Surrogate-model predictions

The Ti_Ga-Ga_i complex in zinc-blende GaAs was studied in surrogate HSE06 (remark: shallow levels aren't counted), where its ε(+1/0) referenced to the valence band edge equals 1.22 eV. Within ML-predicted HSE06, the nearest-neighbour pair of substitutional Be on the Hf site and a vacancy left by a missing O atom in polar orthorhombic HfO2 in Pca21 is found to have a binding energy (positive if they attract) (Be_Hf(-2) + v_O(-2) → Be_Hf–v_O(-4)) of -0.27 eV. Within ML-estimated HSE06, an extra Fe atom between lattice sites immediately neighbouring substitutional C on the Zn site in zinc-blende ZnS (remark: shallow levels aren't counted) is found to have a (-1/-2) level measured from the valence band maximum of 3.02 eV. Within estimated HSE06, the Se_O-Se_O pair in bixbyite In2O3 in Ia-3 (remark: shallow levels aren't counted) is found to have a location of ε(+2/0) above the valence band edge of 1.62 eV.